* In3AgNiRh4Mn3 (space group I-4m2): ML-r2SCAN predicted band-gap energy 0.00 eV
* NbIr(110)/SrO(100) interface, fit 2: ML-r²SCAN+rVV10 with HSE06 band edges (remark: this method failed a lab check) Schottky barrier Φn 0.94 eV
* junction between GaSb and In0.5Al0.5As0.4375Sb0.5625, strained to Al0.0625Ga0.9375Sb (001): ML-HSE06 with spin–orbit coupling (remark: this method failed a lab check) conduction band lineup (In0.5Al0.5As0.4375Sb0.5625 measured from GaSb) -0.01 eV
* matlockite-structured LaOBr(001) with a CuAu(101) overlayer: ML-r²SCAN+rVV10 (remark: this method failed a lab check) work of separation 0.38 J m⁻²
* Pd2Mg5Sr (space group F-43m): ML-MS2 formation enthalpy -0.36 eV atom⁻¹
* Ti3Mn5Ca3Sr5O24 (space group P1), neutral calcium vacancy, Ca-rich regime: ML-r²SCAN+U ΔEf 9.34 eV
* Pt3W on amorphous HfO2 with 2 O/nm² between them: ML-r2SCAN (remark: a learned potential made the glass; this method failed a lab check) effective workfunction Φ_eff 4.93 eV
* Fe6Mn2Ho3Ge3B6(11-20) surface (space group P6_3/mmc): ML-RPBE energy of hydrogen adsorption with the revised Perdew–Burke–Ernzerhof (RPBE) functional -0.75 eV